Within ML-r²SCAN, AgRh3 (space group Pm-3m) is found to have an intrinsic resistivity at 300 K of 11.1 uOhm cm.